Estimates, from a fitted model

# ML-estimated elastic constant C44 [GPa]; ML-estimated shear modulus G [GPa]; ML-estimated bulk modulus B [GPa]; ML-estimated room-temperature thermal conductivity [W/(m K)]; ML-estimated formation enthalpy [eV/atom]
ZrAu12 intermetallic | 39.6, 29.1, 156, 43.2, -0.15
Ru0.9Fe0.1 intermetallic | 190, 176, 299, 58, 0.03
LuPd4Pt intermetallic | 67, 64, 172, 34.9, -0.54
thallium cadmium mercury fluoride TlCd0.02Hg0.98F3 | 9.9, 12.7, 44.9, 0.68, -1.66
Zn0.74Fe0.054Ni0.126Mg0.08Al2O4 | 144, 103, 211, 7.6, -3.05
Ca0.02Mg0.98CO3 | 52, 63, 109, 6.5, -2.32
Fe0.1Co0.9 [Im-3m] | 128, 80, 177, 96, -0.03
SiNiSbIr | 79, 64, 170, 13.3, -0.43
K0.7Ba0.3 intermetallic | 2.42, 1.70, 4.48, 18.2, 0.00
cesium iron iodide Cs3Fe2I9 | 5.4, 5.6, 11.0, 0.56, -1.02
AgAlMn4Ge2S10 | 25.1, 24.3, 55, 1.40, -0.83
Cd3Cl8Cs2 | 8.5, 9.5, 19.3, 0.68, -1.69
cadmium indium fluoride Cd3In2F12 | 23.8, 29.5, 82, 2.39, -2.56
CsAsI6 | 6.4, 4.64, 9.0, 0.50, -0.49
Ca2Si3Ag16S16 | 13.9, 14.2, 50, 0.264, -0.54
strontium calcium ruthenium oxide SrCa6Ru3O13 | 60, 48.3, 121, 2.91, -2.52
Mg0.99Mn0.01O2H2 | 21.8, 36.9, 40.8, 15.7, -1.92
barium potassium fluoride BaKF3 | 15.2, 19.4, 40.1, 2.42, -3.67
lithium thulium chloride LiTmCl4 | 11.5, 11.1, 26.2, 1.29, -2.41
ZnIF | 8.7, 11.4, 22.6, 1.63, -1.64
chromium germanide CrGe2 | 82, 85, 118, 3.87, -0.04
SeF6 (selenium hexafluoride) | 2.46, 4.27, 6.9, 1.47, -1.62
Ho2KS6V | 18.5, 18.3, 36.9, 1.15, -1.71
InSi | 23.9, 29.3, 59, 14.9, 0.08
V0.86Cr0.14 intermetallic | 39.0, 49.1, 165, 33.0, -0.02
NbMoTi intermetallic | 47.6, 55, 179, 28.3, -0.12
Cu1.8S0.9Te0.1 | 29.3, 24.5, 81, 0.90, -0.25
ScTa intermetallic | 47.4, 44.9, 102, 25.4, -0.01
PdBr [F-43m] | 14.0, 11.5, 38.3, 12.9, -0.36
MoZr2 intermetallic [#194] | 31.9, 35.0, 123, 17.4, -0.11
Br19Cs7Y4 | 5.8, 6.9, 13.2, 0.52, -2.23
TiMnN [Im-3m] | 127, 133, 205, 23.8, -1.09